Estimates from a network trained on simulations for real and hypothetical materials (not simulated directly):

Task: estimate the ML-DFT-r2SCAN result for Ca2Mg(ZrO3)3(10-14) surface (P-3c1).
Answer: IP 6.07 eV

Task: estimate the ML-DFT-r2SCAN result for CaAlCrO4 (P-1).
Answer: static εr 10.2

Q: What does ML-DFT-HSE06 give for non-crystalline silicon strontium magnesium oxide (Si0.47Sr0.42Mg0.11O1.47) (remark: a learned potential made the glass)?
A: The estimated Eg including tail states is 5.30 eV.

Q: What does ML-r²SCAN+rVV10 give for Mn2Te3S (P-3m1)?
A: The shear elastic modulus is 15.7 GPa.

Task: estimate the ML-DFT-r2SCAN result for Y10Ge4N3 (I4/mmm).
Answer: compression modulus 93 GPa

Task: estimate the ML-r²SCAN+D4 result for Bi4BaSe7(10-13) surface (P-3m1).
Answer: surface energy per unit area 0.43 J/m^2

Q: What does an ML model of a dielectric-dependent hybrid with spin–orbit coupling give for the junction between BaTiO3 and YInxLu1−xO3 (x = 0.75) grown on Ba0.5Sr0.5Sn0.25Ge0.75O3(001) (remark: this method failed a lab check)?
A: The valence band offset ΔEv (positive if lower in YIn0.75Lu0.25O3) is 0.02 eV.

Q: What does ML-DFT-r2SCAN give for non-crystalline SrSiON (27.3 at.% Sr, 16.7 at.% Si, 46.5 at.% O and 9.5 at.% N) (remark: a learned potential made the glass)?
A: The estimated Eg including tail states is 2.82 eV.

Q: What does ML-DFT-r2SCAN give for dysprosium(III) sulfide (C2/m)?
A: The static εr is 17.0.

Q: What does ML-r²SCAN+rVV10 with HSE06 band edges give for the Ag(100) (Fm-3m)/ZnSe(110) (F-43m) interface (remark: this method failed a lab check)?
A: The n-type SBH is 0.96 eV.

Task: estimate the ML-DFT-HSE06 result for non-crystalline S-Ge-Sb (17 at.% Ge and 11 at.% Sb, balance S) (remark: a learned potential made the glass).
Answer: estimated energy gap excluding band tails 2.77 eV

Q: What does ML-r²SCAN+rVV10 give for the neutral S vacancy (VS) in ordered MgTe0.5S0.5 (I-42d) (at the S-rich extreme)?
A: The defect formation energy is 4.70 eV.

Task: estimate the ML-DFT-PBEsol result for Cu2Sc3B6 (Pnma).
Answer: enthalpy of formation -0.65 eV atom⁻¹

Q: What does ML-r²SCAN+rVV10 give for a (01-12)-oriented surface of (TeOF3)(BF4) (R3m)?
A: The surface energy per unit area is 0.12 J/m^2.

Task: estimate the ML-r²SCAN+rVV10 result for Pr2Cd3Sb4 (Pc).
Answer: unscreened plasma frequency 1.16 eV

Q: What does ML-r²SCAN+rVV10 with HSE06 band edges give for 1L PtSe2 in contact with WSi2(110) (remark: this method failed a lab check)?
A: The n-type SBH is 0.91 eV.